# ML estimates for known or invented materials

MgSc5O8 (space group P-3m1) | ML-DFT (r2SCAN) | bulk modulus 164 GPa
monoclinic BaSr2Au2 (space group P2_1/m, no. 11) | ML-DFT (r2SCAN) | bulk modulus 26.6 GPa
Zr5N6 (space group Cmcm) | ML-DFT (r2SCAN) | bulk modulus 227 GPa
monoclinic Ba2Sn6Bi (space group Pm, no. 6) | ML-DFT (r2SCAN) | bulk modulus 33.7 GPa